ML-r²SCAN predicts that Rb3PO3S in R3c has a r2SCAN electronic dielectric constant of 2.6.
ML-r²SCAN predicts that NaHF2 (sodium bifluoride) in I4/mcm has a r2SCAN electronic dielectric constant of 1.9.
ML-HSE06 gives LiZnTaO4 in P4322 an ion-clamped dielectric constant of 3.7.
ML-HSE06 gives ZrTeS4 in P2/m an ion-clamped dielectric constant of 10.
ML-r2SCAN+U and HSE06 gives RbPtO2 in Cmcm an ion-clamped dielectric constant of 4.8.
ML-r²SCAN gives TaNbO4 in I41/a a r2SCAN electronic dielectric constant of 9.
ML-r2SCAN+U gives SmCoSeO6 in P312 an ion-clamped dielectric constant of 4.5.
ML-r²SCAN gives Rb2CaH4 in Pnma an ion-clamped dielectric constant of 2.7.
ML-HSE06 gives Sr6YFe(NdO3)6 in R-3 an ion-clamped dielectric constant of 3.7.
ML-r2SCAN and HSE06 gives Cu5O2(PO4)2 in P-1 an ion-clamped dielectric constant of 3.5.
ML-r2SCANh gives RaSc3CuTe3S3 in C2/m an ion-clamped dielectric constant of 7.9.
ML-r²SCAN predicts that Bi7AlO12 in P-1 has a r2SCAN electronic dielectric constant of 5.3.
ML-HSE06 gives Rb2Ba2SrCaH6S2 in P-1 an ion-clamped dielectric constant of 3.5.
ML-r²SCAN gives Li2Sc2HfS6 in C2/m an ion-clamped dielectric constant of 6.3.
ML-r²SCAN predicts that SiTe2Se2 in Pca21 has an ion-clamped dielectric constant of 8.0.
ML-r²SCAN predicts that Ca2InNbO6 in P21/m has a r2SCAN electronic dielectric constant of 4.5.
ML-HSE06 gives K2Ti2HN3 in Pnma an ion-clamped dielectric constant of 5.1.
ML-r²SCAN gives Pa4PdPtO12 in P42/mnm a r2SCAN electronic dielectric constant of 6.6.
ML-r²SCAN predicts that AlSi4C4N in R3m has a r2SCAN electronic dielectric constant of 6.2.
ML-HSE06 predicts that Sc2V4BiSbO12 in P-1 has an ion-clamped dielectric constant of 5.6.
ML-r²SCAN gives CaAgAuF8 in R-3 an ion-clamped dielectric constant of 3.8.
ML-r²SCAN gives La2O2S (lanthanum oxysulfide) in P-3m1 an ion-clamped dielectric constant of 4.8.
ML-r²SCAN gives CsAgNb2O6 in P21/c a r2SCAN electronic dielectric constant of 4.5.
ML-HSE06 gives Sr6LaY2Br7F14 in P63/mmc an ion-clamped dielectric constant of 2.8.
ML-r2SCAN+U and HSE06 predicts that HfTaNbON4 in Cmc21 has an ion-clamped dielectric constant of 7.7.
ML-r2SCAN and r2SCAN+rVV10 predicts that SrAg2HfS4 in I222 has an ion-clamped dielectric constant of 6.4.
ML-HSE06 gives AsNF2 in Cmc21 an ion-clamped dielectric constant of 2.3.
ML-HSE06 predicts that HgGaAlO4 in P21 has an ion-clamped dielectric constant of 3.4.
ML-r2SCAN+U+rVV10 and HSE06 gives Fe2Ge3O8 in P43212 an ion-clamped dielectric constant of 3.7.
ML-HSE06 predicts that CsTb2CuSe4 in Cmcm has an ion-clamped dielectric constant of 6.1.
ML-HSE06 gives Al3GaCu4N4F4 in P1 an ion-clamped dielectric constant of 4.1.
ML-r²SCAN gives Mg2BiB3O8 in Fdd2 an ion-clamped dielectric constant of 3.5.